Surrogate-model predictions

1. zinc-blende ZnS (F-43m), interstitial Co next to interstitial N: ML-estimated HSE06 association energy (energy cost of separating the pair) for neutral defects 2.86 eV